Ni2MnGe (Fm-3m) was studied in ML-r2SCAN, where its plasma frequency equals 6.18 eV. Within ML-r2SCAN, ZrVB4 (P6/mmm) is found to have a plasma frequency of 5.38 eV. Ca2Au4InPd3 (P-4m2) was studied in ML-r2SCAN, where its plasma frequency equals 4.48 eV. LaPt2BiSc (P4/nmm) was studied in ML-r2SCAN, where its plasma frequency equals 3.32 eV. Sc8Ti10N21 (C2/m) was studied in ML-r²SCAN, from the Fermi surface, where its mean plasma frequency equals 2.07 eV. Within ML-r2SCAN, HfZrWC3 (P3m1) is found to have a plasma frequency of 3.05 eV. Y2TaRh3 (P63/mmc) was studied in ML-r2SCAN, where its plasma frequency equals 3.49 eV. Within ML-r2SCAN, BePdIr2O6 (Cmmm) is found to have a plasma frequency of 2.07 eV. Within ML-r2SCAN, Y6Zn2Sn (C2/m) is found to have a plasma frequency of 1.83 eV. YTa2Si2 (I4/mmm) was studied in ML-r2SCAN, where its plasma frequency equals 4.13 eV. Within ML-r2SCAN, Ba7Os4C9 (Pm) is found to have a plasma frequency of 1.32 eV. Within ML-r2SCAN, Yb6VAg3Ge8 (Pnma) is found to have a plasma frequency of 1.49 eV. CoNiPd2 (P-1) was studied in ML-r2SCAN, where its plasma frequency equals 5.59 eV. Within ML-r2SCAN, CoRuTaO6 (C222_1) is found to have a plasma frequency of 0.74 eV. ZrPtCu (Cmcm) was studied in ML-r2SCAN, where its plasma frequency equals 4.61 eV. Zn4AlSn3 (P4/mnc) was studied in ML-r2SCAN, where its plasma frequency equals 8.35 eV. TiTaMoMn (P4mm) was studied in ML-r2SCAN, where its plasma frequency equals 4.79 eV. Within ML-r2SCAN, Sr4CaAl8Ga2Pd3 (Pmm2) is found to have a plasma frequency of 3.61 eV. Nb8C (P-3m1) was studied in ML-r2SCAN, where its plasma frequency equals 5.04 eV. Within ML-r2SCAN, SrWVP2 (I-4m2) is found to have a plasma frequency of 3.09 eV. Sb5Sc2 (C2/c) was studied in ML-r2SCAN, where its plasma frequency equals 3.08 eV. Pd8Sb3 (R-3c) was studied in ML-r2SCAN, where its plasma frequency equals 3.49 eV. Be12SiB6 (P1) was studied in ML-r2SCAN, where its plasma frequency equals 4.30 eV. Within ML-r2SCAN, La3Rh3Al (Cmcm) is found to have a plasma frequency of 2.85 eV. Within ML-r2SCAN, La3RhBi (Cmcm) is found to have a plasma energy in r2SCAN of 2.24 eV. Within ML-r2SCAN, CeMo6Se8 (P2/c) is found to have a plasma frequency of 0.84 eV. NiRhAs (P4mm) was studied in ML-r2SCAN, where its plasma frequency equals 3.16 eV. Sr8PdAu2 (C2/m) was studied in ML-r2SCAN, where its plasma frequency equals 2.18 eV. Within ML-r2SCAN, RhAlP (F-43m) is found to have a plasma frequency of 6.30 eV. Sr2PdGe3 (P1) was studied in ML-r2SCAN, where its plasma frequency equals 2.57 eV. Within ML-r2SCAN, Hf4NbNi5Sn5 (R3) is found to have a plasma frequency of 1.67 eV. Nb5W4Mn (P4/mmm) was studied in ML-r2SCAN, where its plasma frequency equals 5.86 eV.